Machine-learning estimates, not calculations

{"formula": "α-quartz SiO2", "sg": "P3221", "case": "As on Si's site next to interstitial Cu", "xc": "estimated HSE06", "association energy (> 0 is attractive) for (As_{Si}–Cu_{i})••• formed from As_{Si}• + Cu_{i}•• [eV]": -2.2}
{"formula": "wurtzite gallium nitride", "case": "Co interstitial neighboring In replacing Ga", "xc": "ML-predicted HSE06", "association energy (> 0 is attractive) for neutral pair from neutral constituents [eV]": 0.05}
{"formula": "monoclinic hafnium oxide", "case": "Se replacing O neighboring F replacing O", "xc": "ML-HSE06", "association energy (> 0 is attractive) for Fermi level at the conduction band minimum [eV]": 0.86}
{"formula": "2H-aluminum nitride", "case": "Al vacancy neighboring W replacing Al", "xc": "estimated HSE06", "association energy (> 0 is attractive) for (W_{Al}–V_{Al})′′′ formed from W_{Al}× + V_{Al}′′′ [eV]": 0.6}